| formula | functional | remark | result |
|---|---|---|---|
| P63/mmc TlInS2(0001) on F-43m GaP(100) | ML-r2SCAN+rVV10 with HSE06 band edges | - | VBO (TlInS$_{2}$ − GaP) -0.05 eV |
| ScAl$_{3}$C$_{3}$(0001)/monoclinic ZrO$_{2}$(11$\bar{1}$) interface | ML-r2SCAN+rVV10 with HSE06 band edges | - | VBO (ScAl$_{3}$C$_{3}$ − ZrO$_{2}$) 4.72 eV |
| Y$_{3}$TaO$_{7}$(100)/tetragonal HfO$_{2}$(100) interface | ML-r2SCAN+rVV10 with HSE06 band edges | - | VBO (Y$_{3}$TaO$_{7}$ − HfO$_{2}$) 0.64 eV |
| ZnGa$_{2}$O$_{4}$(100)/InN(0001)A interface | ML-r2SCAN+rVV10 with HSE06 band edges | - | VBO (ZnGa$_{2}$O$_{4}$ − InN) -2.03 eV |
| La$_{2}$Si$_{2}$O$_{7}$(011)/Rb$_{2}$PtS$_{2}$(001) interface | ML-r2SCAN+rVV10 with HSE06 band edges | - | VBO (La$_{2}$Si$_{2}$O$_{7}$ − Rb$_{2}$PtS$_{2}$) -2.20 eV |
| KTbS$_{2}$(10$\bar{1}$1)/Sb$_{2}$Te$_{3}$(0001) interface | ML-r2SCAN+rVV10 with HSE06 band edges | 4f levels left out | VBO (KTbS$_{2}$ − Sb$_{2}$Te$_{3}$) -0.89 eV |
| SrCaSi(100)/ScTaO$_{4}$(010) interface | ML-r2SCAN+rVV10 with HSE06 band edges | - | VBO (SrCaSi − ScTaO$_{4}$) 4.76 eV |
| Fddd RuAl2(001) on Immm CsO(011) | ML-r2SCAN+rVV10 with HSE06 band edges | - | VBO (RuAl$_{2}$ − CsO) 0.64 eV |
| R-3m RbSmO2(10-14) on I4/mmm OsAl2(101), fit 3 | ML-r2SCAN+rVV10 with HSE06 band edges | 4f levels left out | VBO (RbSmO$_{2}$ − OsAl$_{2}$) -3.59 eV |
| CaF$_{2}$(111)/FeSi(100) interface | ML-r2SCAN+rVV10 with HSE06 band edges | - | VBO (CaF$_{2}$ − FeSi) -5.46 eV |
| R-3m Cs2O(10-14) on Fm-3m Li2Se(111) | ML-r2SCAN+rVV10 with HSE06 band edges | - | VBO (Cs$_{2}$O − Li$_{2}$Se) 0.67 eV |
| ZnWO$_{4}$(010)/Ag$_{2}$SiS$_{3}$(001) interface | ML-r2SCAN+rVV10 with HSE06 band edges | - | VBO (ZnWO$_{4}$ − Ag$_{2}$SiS$_{3}$) -1.99 eV |
| Mg$_{3}$P$_{2}$O$_{8}$(011)/BeO(0001)A interface | ML-r2SCAN+rVV10 with HSE06 band edges | - | VBO (Mg$_{3}$P$_{2}$O$_{8}$ − BeO) 0.38 eV |
| I4/mmm Rb2HgO2(001) on Cmc21 SrBi2Ta2O9(100) | ML-r2SCAN+rVV10 with HSE06 band edges | - | VBO (Rb$_{2}$HgO$_{2}$ − SrBi$_{2}$Ta$_{2}$O$_{9}$) 2.16 eV |
| SrHBr(001)/cubic GaN(110) interface | ML-r2SCAN+rVV10 with HSE06 band edges | - | VBO (SrHBr − GaN) -0.79 eV |
| F-43m GaP(110) on I4/mmm Ba4Sb2O(001) | ML-r2SCAN+rVV10 with HSE06 band edges | - | VBO (GaP − Ba$_{4}$Sb$_{2}$O) -0.94 eV |
| InP(110)/CaIn$_{2}$P$_{2}$(0001) interface | ML-r2SCAN+rVV10 with HSE06 band edges | - | VBO (InP − CaIn$_{2}$P$_{2}$) -0.88 eV |
| Cmc21 Gd3GaO6(110) on P21/c As2S3(010) | ML-r2SCAN+rVV10 with HSE06 band edges | 4f levels left out | VBO (Gd$_{3}$GaO$_{6}$ − As$_{2}$S$_{3}$) -0.66 eV |
| Ag$_{2}$MoO$_{4}$(110)/HfSe$_{3}$(001) interface | ML-r2SCAN+rVV10 with HSE06 band edges | - | VBO (Ag$_{2}$MoO$_{4}$ − HfSe$_{3}$) -0.49 eV |
| AgCl(100)/LaNbO$_{4}$(100) [P2$_{1}$/c] interface, lattice match 3 | ML-r2SCAN+rVV10 with HSE06 band edges | - | VBO (AgCl − LaNbO$_{4}$) 1.59 eV |
| Ca$_{3}$VN$_{3}$(010)/GeSe(100) interface | ML-r2SCAN+rVV10 with HSE06 band edges | - | VBO (Ca$_{3}$VN$_{3}$ − GeSe) 0.06 eV |
| Pca21 HfO2(110) on F-43m AlSb(110) | ML-r2SCAN+rVV10 with HSE06 band edges | - | VBO (HfO$_{2}$ − AlSb) -4.06 eV |
| R-3m Bi2Te2S(0001) on Pnna SnWO4(010) | ML-r2SCAN+rVV10 with HSE06 band edges | - | VBO (Bi$_{2}$Te$_{2}$S − SnWO$_{4}$) 0.15 eV |
| Cu$_{2}$ZnSiS$_{4}$(010)/RbSmS$_{2}$(0001) interface | ML-r2SCAN+rVV10 with HSE06 band edges | 4f levels left out | VBO (Cu$_{2}$ZnSiS$_{4}$ − RbSmS$_{2}$) -2.28 eV |